# Values estimated by a neural network (not first-principles results)

HfZnGaPtAu6 (space group No. 119) was studied in ML-DFT-r2SCAN, where its imaginary part of the interband dielectric function at 2 eV equals 23.6.
Ba2Co2Au (space group No. 71) was studied in ML-DFT-r2SCAN, where its imaginary part of the interband dielectric function at 2 eV equals 15.7.
Th2AlGaNi2Pd4 (space group No. 164) was studied in ML-DFT-r2SCAN, where its imaginary part of the interband dielectric function at 2 eV equals 16.6.
NiAu6Al2 (space group No. 12) was studied in ML-DFT-r2SCAN, where its imaginary part of the interband dielectric function at 2 eV equals 14.0.
Zr5Mn4Ni (space group No. 123) was studied in ML-DFT-r2SCAN, where its imaginary part of the interband dielectric function at 2 eV equals 18.7.
Within ML-DFT-r2SCAN, PtAuAl2 (space group P4/mmm) is found to have an imaginary part of the interband dielectric function at 2 eV of 19.8.
ScInSn3Pt11Rh15 (space group No. 74) was studied in ML-DFT-r2SCAN, where its imaginary part of the interband dielectric function at 2 eV equals 26.3.
Within ML-DFT-r2SCAN, Y4RuRh (space group No. 15) is found to have an imaginary part of the interband dielectric function at 2 eV of 16.4.
TiTaAuN (space group No. 164) was studied in ML-DFT-r2SCAN, where its imaginary part of the interband dielectric function at 2 eV equals 21.3.
VFeGa2 (space group No. 123) was studied in ML-DFT-r2SCAN, where its imaginary part of the interband dielectric function at 2 eV equals 21.9.
CoSn3Pt4 (space group I4/mmm) was studied in ML-DFT-r2SCAN, where its imaginary part of the interband dielectric function at 2 eV equals 20.2.
Within ML-DFT-r2SCAN, CaMg3Rh (space group No. 148) is found to have an imaginary part of the interband dielectric function at 2 eV of 10.2.
U4InC2Se (space group No. 187) was studied in ML-DFT-r2SCAN, where its imaginary part of the interband dielectric function at 2 eV equals 17.4.
Within ML-DFT-r2SCAN, Pt8Ga2Sb (space group No. 12) is found to have an imaginary part of the interband dielectric function at 2 eV of 21.1.
Ba7SrY21P32W3 (space group No. 7) was studied in ML-r2SCAN+rVV10, where its imaginary part of the interband dielectric function at 2 eV equals 10.2.
Within ML-DFT-r2SCAN, Cu15AgAl4 (space group No. 123) is found to have an imaginary part of the interband dielectric function at 2 eV of 2.67.